Neural-network predictions.

junction between InGaAs (In content 25%) and In0.5625Al0.0625Ga0.375As0.625P0.375 grown on Cd0.25Mg0.75Se(110)
functional: ML-HSE06 + spin-orbit coupling
remark: this method failed a lab check
electron barrier from the first layer into the second: 0.19 eV

CdSe0.1875Te0.8125/Zn0.4375Cd0.0625Mg0.5Te on CdTe(001)
functional: ML-HSE06 + spin-orbit coupling
remark: this method failed a lab check
electron barrier from the first layer into the second: 0.84 eV

Hg0.0625Zn0.9375S0.8125Te0.1875/Si0.75Ge0.25 on GaAs(001)
functional: ML-HSE06 + spin-orbit coupling
remark: this method failed a lab check
electron barrier from the first layer into the second: -0.39 eV

AlAs0.125Sb0.875/In0.875Al0.125As on GaSb(001)
functional: ML-HSE06 + spin-orbit coupling
remark: this method failed a lab check
electron barrier from the first layer into the second: -1.21 eV

junction between AlGaAs (Al content 37.5%) and Zn0.6875Mg0.3125S0.4375Te0.5625 grown on Ge(110)
functional: ML-HSE06 + spin-orbit coupling
remark: this method failed a lab check
electron barrier from the first layer into the second: 0.04 eV

junction between InAsSb (Sb content 12.5%) and GaAsSb (Sb content 87.5%) grown on AlP0.3125Sb0.6875(110)
functional: ML-HSE06 + spin-orbit coupling
remark: this method failed a lab check
electron barrier from the first layer into the second: 0.80 eV

junction between In0.3125Ga0.6875As0.8125Sb0.1875 and InAlAs (In content 6.25%) grown on InAs(001)
functional: ML-HSE06 + spin-orbit coupling
remark: this method failed a lab check
electron barrier from the first layer into the second: 0.69 eV

junction between AlSb and InGaAs (In content 68.75%) grown on AlAs0.3125Sb0.6875(001)
functional: ML-HSE06 + spin-orbit coupling
remark: this method failed a lab check
electron barrier from the first layer into the second: -1.21 eV

GaAs0.1875Sb0.8125/In0.625Al0.375As on GaSb(001)
functional: ML-HSE06 + spin-orbit coupling
remark: this method failed a lab check
electron barrier from the first layer into the second: -0.19 eV

junction between SiGe (Ge content 12.5%) and Si0.40625Ge0.5Sn0.09375 grown on Si0.25Ge0.75(001)
functional: ML-HSE06 + spin-orbit coupling
remark: this method failed a lab check
electron barrier from the first layer into the second: 0.52 eV

junction between ZnCdSe (Zn content 56.25%) and Cd0.25Mg0.75S0.625Se0.375 grown on InP(001)
functional: ML-HSE06 + spin-orbit coupling
remark: this method failed a lab check
electron barrier from the first layer into the second: 0.59 eV

junction between GaAsSb (Sb content 25%) and GaAs grown on GaAs(001)
functional: ML-HSE06 + spin-orbit coupling
remark: this method failed a lab check
electron barrier from the first layer into the second: -0.03 eV

In0.625Ga0.375As0.9375Sb0.0625/In0.6875Al0.3125As0.875P0.125 on InP(001)
functional: ML-HSE06 + spin-orbit coupling
remark: this method failed a lab check
electron barrier from the first layer into the second: 0.40 eV

In0.4375Al0.5625As0.375P0.625/Al0.4375Ga0.5625As on GaAs(001)
functional: ML-HSE06 + spin-orbit coupling
remark: this method failed a lab check
electron barrier from the first layer into the second: 0.20 eV

junction between GaAs and Al0.5Ga0.5As0.1875P0.8125 grown on In0.0625Al0.9375As0.5P0.5(001)
functional: ML-HSE06 + spin-orbit coupling
remark: this method failed a lab check
electron barrier from the first layer into the second: -0.09 eV

junction between ZnSTe (Te content 81.25%) and CdSSe (Se content 43.75%) grown on ZnTe(110)
functional: ML-HSE06 + spin-orbit coupling
remark: this method failed a lab check
electron barrier from the first layer into the second: -0.96 eV

junction between Al0.9375Ga0.0625As0.3125P0.25Sb0.4375 and InGaAs (In content 18.75%) grown on Ge(110)
functional: ML-HSE06 + spin-orbit coupling
remark: this method failed a lab check
electron barrier from the first layer into the second: -0.01 eV

junction between AlAsP (P content 81.25%) and InAlAs (In content 12.5%) grown on GaP(001)
functional: ML-HSE06 + spin-orbit coupling
remark: this method failed a lab check
electron barrier from the first layer into the second: 0.10 eV

junction between In0.0625Al0.9375As0.4375P0.5625 and AlP grown on AlAs0.6875P0.3125(001)
functional: ML-HSE06 + spin-orbit coupling
remark: this method failed a lab check
electron barrier from the first layer into the second: -0.25 eV

junction between Ge and SiGe (Ge content 59.375%) grown on GaSb(110)
functional: ML-HSE06 + spin-orbit coupling
remark: this method failed a lab check
electron barrier from the first layer into the second: 0.12 eV

Hg0.5Cd0.3125Mg0.1875Se/InAs0.9375Sb0.0625 on InP(001)
functional: ML-HSE06 + spin-orbit coupling
remark: this method failed a lab check
electron barrier from the first layer into the second: 0.15 eV

CdS0.8125Se0.1875/Al0.5625Ga0.4375As0.3125P0.6875 on GaAs(001)
functional: ML-HSE06 + spin-orbit coupling
remark: this method failed a lab check
electron barrier from the first layer into the second: 0.74 eV

junction between In0.5625Al0.4375As0.9375P0.0625 and InAsP (P content 18.75%) grown on InP(001)
functional: ML-HSE06 + spin-orbit coupling
remark: this method failed a lab check
electron barrier from the first layer into the second: -0.54 eV

junction between InSb and In0.3125Al0.375Ga0.3125Sb grown on Zn0.5Mg0.5Te(110)
functional: ML-HSE06 + spin-orbit coupling
remark: this method failed a lab check
electron barrier from the first layer into the second: 0.30 eV

junction between GaAsP (P content 25%) and AlGaAs (Al content 18.75%) grown on InP(001)
functional: ML-HSE06 + spin-orbit coupling
remark: this method failed a lab check
electron barrier from the first layer into the second: 0.03 eV

In0.5625Ga0.4375As0.1875P0.75Sb0.0625/Al0.9375Ga0.0625As on InP(001)
functional: ML-HSE06 + spin-orbit coupling
remark: this method failed a lab check
electron barrier from the first layer into the second: 0.32 eV

junction between Al0.0625Ga0.9375As0.5625Sb0.4375 and InGaAs (In content 37.5%) grown on GaAs0.625P0.375(001)
functional: ML-HSE06 + spin-orbit coupling
remark: this method failed a lab check
electron barrier from the first layer into the second: -0.44 eV

junction between GaAsP (P content 87.5%) and InGaAs (In content 62.5%) grown on AlAs(001)
functional: ML-HSE06 + spin-orbit coupling
remark: this method failed a lab check
electron barrier from the first layer into the second: -0.56 eV

junction between Al0.9375Ga0.0625As0.625P0.375 and In0.4375Al0.5625As0.75P0.25 grown on GaAs(001)
functional: ML-HSE06 + spin-orbit coupling
remark: this method failed a lab check
electron barrier from the first layer into the second: 0.26 eV

junction between AlAsP (P content 68.75%) and In0.4375Al0.3125Ga0.25P grown on GaAs(001)
functional: ML-HSE06 + spin-orbit coupling
remark: this method failed a lab check
electron barrier from the first layer into the second: 0.39 eV

junction between InAlP (In content 25%) and AlGaP (Al content 56.25%) grown on GaP(001)
functional: ML-HSE06 + spin-orbit coupling
remark: this method failed a lab check
electron barrier from the first layer into the second: 0.18 eV

junction between AlP and AlGaAs (Al content 25%) grown on InP(001)
functional: ML-HSE06 + spin-orbit coupling
remark: this method failed a lab check
electron barrier from the first layer into the second: 0.21 eV